β-(La₀.₁₂₅Ga₀.₈₇₅)₂O₃/β-In₂O₃ heterojunction grown on β-Al₀.₂₅Ga₁.₇₅O₃(010); an ML model of a dielectric-dependent hybrid + spin-orbit coupling (remark: this method failed a lab check); VBO (β-La₀.₂₅Ga₁.₇₅O₃ relative to β-In₂O₃): -0.16 eV
monoclinic As₄P₇ (C2/c); ML-r2SCAN+rVV10, quasi-harmonic to first order; direction-averaged linear expansion coefficient αL(300 K) computed with the r2SCAN functional: 10.5 ×10⁻⁶ K⁻¹
Sr3TiH4S2 (P3m1); ML-DFT (r2SCAN); electrical resistivity at 300 K: 71 μΩ-cm
amorphous Sb34S34Te32; ML-r2SCAN with HSE06's shift (remark: a learned potential made the glass; this method failed a lab check); predicted Tauc band gap: 0.95 eV
K0.5Ag0.5Ta0.75Nb0.25O3/AgSbO3 on LSAT(001); an ML model of a dielectric-dependent hybrid + spin-orbit coupling (remark: this method failed a lab check); VBO (K₀.₅Ag₀.₅Ta₀.₇₅Nb₀.₂₅O₃ relative to AgSbO₃): -0.19 eV
monoclinic Na₂ScUSe₄ (P2/m); ML-hybrid DFT (HSE06); predicted band gap Eg: 0.55 eV
tetragonal Ca₂AgAuHf₄O₁₂ (P4₂/nmc); ML-DFT (r2SCAN); bulk modulus: 179 GPa
Hg2MgTe3 (I-4m2); ML-DFT (r2SCAN); formation energy: -0.48 eV per atom
amorphous germanium-tellurium-selenium (12 at.% Ge, 21 at.% Te and 67 at.% Se); an ML model of a learned potential; density: 4.47 g/cm3
amorphous Hf73Mg18Si9 oxide; ML-r2SCAN+rVV10 (remark: a learned potential made the glass); Young's modulus (Y): 141 GPa
amorphous Hf₁₆.₄Mg₁₁.₅Ti₉.₃O₆₂.₈; ML-r2SCAN with HSE06's shift (remark: a learned potential made the glass; this method failed a lab check); predicted Tauc band gap: 4.42 eV
Co2FeTi3(NbO4)6 (R3); ML-r2SCAN+U; rigidity modulus: 70 GPa
TaGe₂ (0001) [P6₂22]/RbHoSe₂ (101̄4) [R3̄m] stack; ML-r2SCAN+rVV10 with HSE06 band edges (remark: this method failed a lab check; 4f levels left out); n-type barrier height: 0.90 eV
orthorhombic cesium vanadium trichloride (CsVCl₃) (Cmcm); ML-hybrid DFT (HSE06); electronic dielectric constant: 2.98
tetragonal CsHgBrCl₂ (P4/mmm); ML-r2SCAN+rVV10; formation energy: -1.39 eV per atom
cubic K₂ZnO₄ (Fd3̄m), neutral missing K atom (v(K)), in the potassium-rich limit; ML-DFT (r2SCAN); formation energy: 3.02 eV
monoclinic SnI₂·2H₂O (P2₁/c); ML-r2SCAN+rVV10; hole mass: 1.16 mₑ
Sr3Be on amorphous HfO2; ML-DFT (r2SCAN) (remark: a learned potential made the glass; this method failed a lab check); WF_eff: 3.24 eV
NaCuO2 (C2/m), (10-1) surface; ML-DFT (r2SCAN); valence band maximum below the vacuum level: 5.67 eV
Ta (110) [Im3̄m]/Ag₂O₃ (010) [Fdd2] stack; ML-r2SCAN+rVV10 with HSE06 band edges (remark: this method failed a lab check); n-type barrier height: 0.36 eV
trigonal NaLiRuCl₆ (P3̄1c); ML-DFT (r2SCAN); ion-clamped dielectric constant (r²SCAN): 3.96
bilayer MoO3; ML-r2SCAN+rVV10 (remark: this method failed a lab check); work of adhesion: 0.381 J/m2
Ni(NO3)2 (C2/c); ML-r2SCAN+U; bulk modulus: 31.5 GPa
monoclinic BaMoO₃(HAsO₄)·H₂O (C2/c); ML-DFT (r2SCAN); predicted band gap Eg: 3.75 eV